BaSrCu4V4O16 (space group I-42d, tetragonal) by ML-DFT (r2SCAN) => static dielectric constant 12.9
a-Nb2O5-Ga2O3-Sc2O3 (40 mol% Ga2O3 and 19 mol% Sc2O3, balance Nb2O5) by ML-r2SCAN with HSE06's shift (remark: a learned potential made the glass; this method failed a lab check) => predicted Tauc gap 4.43 eV
monolayer SnSe2 on TaC(100) by ML-r2SCAN+rVV10 => unrelaxed work of separation 1.24 J/m²
Ca3MgGe2O8 (space group Cc, monoclinic), Ca–Ge antisite pair, charge: 0 by ML-DFT (r2SCAN) => energy to exchange two nearby atoms 3.65 eV
GdTiTaO6 (space group Pnc2, orthorhombic), (011)-oriented surface, from the bulk band edges by ML-DFT (r2SCAN) => ionization potential 7.06 eV
Pd3Sn2As (space group Cmcm, orthorhombic), (010)-oriented surface by ML-RPBE => adsorption energy of CO by RPBE -0.37 eV
TmSc9Ta2O20 (space group P1, triclinic) by ML-DFT (r2SCAN) => static dielectric constant 21.0
titanium aluminide (101) on top of cobalt monosilicide (001) (FeSi structure) by ML-r2SCAN+rVV10 (remark: this method failed a lab check) => work of separation 3.69 J/m²
K0.5Ag0.5SbO3/Ba0.5Pb0.5ZrO3 on BiAlO3(001) by an ML model of a dielectric-dependent hybrid + SOC (remark: this method failed a lab check) => electron barrier from the first layer into the second 2.95 eV
Si1−xGex (x = 0.25)/Si1−xGex (x = 0.96875), pseudomorphic on In0.25Al0.75P(001) by ML-HSE06 + SOC (remark: this method failed a lab check) => electron barrier from the first layer into the second 0.46 eV
Ba8Ag5Au (space group P31m) by ML-DFT (r2SCAN) => formation energy -0.27 eV per atom
HgInAlS4 (space group I-4, tetragonal), (110)-oriented surface by ML-r2SCAN+rVV10 => surface energy 0.66 J/m²